- amorphous Mg36Ti25Nb24Ni15 oxide: ML-r2SCAN with HSE06's shift (remark: a learned potential made the glass; this method failed a lab check) estimated Tauc band gap 4.24 eV
- amorphous Hf10Te90: ML-r2SCAN with HSE06's shift (remark: a learned potential made the glass; this method failed a lab check) estimated Tauc band gap 0.64 eV
- amorphous Ge6Se66Hf28: ML-r2SCAN with HSE06's shift (remark: a learned potential made the glass; this method failed a lab check) estimated Tauc band gap 2.06 eV
- melt-quenched amorphous Ge6P8Te39Se47: ML-r2SCAN with HSE06's shift (remark: a learned potential made the glass; this method failed a lab check) estimated Tauc band gap 0.91 eV
- melt-quenched amorphous 54HfO2·36ZrO2·10SiO2: ML-r2SCAN with HSE06's shift (remark: a learned potential made the glass; this method failed a lab check) estimated Tauc band gap 5.32 eV
- melt-quenched amorphous Ga6Ge53S41: ML-r2SCAN with HSE06's shift (remark: a learned potential made the glass; this method failed a lab check) estimated Tauc band gap 0.66 eV
- amorphous Si76Zr13Mg11 oxide: ML-r2SCAN with HSE06's shift (remark: a learned potential made the glass; this method failed a lab check) estimated Tauc band gap 5.93 eV
- melt-quenched amorphous Y25Al16Se59: ML-r2SCAN with HSE06's shift (remark: a learned potential made the glass; this method failed a lab check) estimated Tauc band gap 2.83 eV
- amorphous Nb81Hf14Mo5 oxide: ML-r2SCAN with HSE06's shift (remark: a learned potential made the glass; this method failed a lab check) estimated Tauc band gap 4.14 eV
- melt-quenched amorphous Si0.86Al0.14O0.461N0.979: ML-r2SCAN with HSE06's shift (remark: a learned potential made the glass; this method failed a lab check) estimated Tauc band gap 4.93 eV
- amorphous Fe87Zn13 oxide: ML-r2SCAN with HSE06's shift (remark: a learned potential made the glass; this method failed a lab check) estimated Tauc band gap 3.72 eV
- amorphous Ta64Al29Cu7 oxide: ML-r2SCAN with HSE06's shift (remark: a learned potential made the glass; this method failed a lab check) estimated Tauc band gap 4.64 eV
- amorphous Ge58Zr20Bi11Ti11 oxide: ML-r2SCAN with HSE06's shift (remark: a learned potential made the glass; this method failed a lab check) estimated Tauc band gap 4.57 eV
- melt-quenched amorphous Si25Sb36S39: ML-r2SCAN with HSE06's shift (remark: a learned potential made the glass; this method failed a lab check) estimated Tauc band gap 0.87 eV
- melt-quenched amorphous 86ZnO·14BaO: ML-r2SCAN with HSE06's shift (remark: a learned potential made the glass; this method failed a lab check) estimated Tauc band gap 2.41 eV
- melt-quenched amorphous As13Se63S24: ML-r2SCAN with HSE06's shift (remark: a learned potential made the glass; this method failed a lab check) estimated Tauc band gap 1.64 eV